Ni$_4$Sb$_{5.17}$Sn$_{6.83}$ possesses an ML-estimated Debye temperature of 250 kelvin.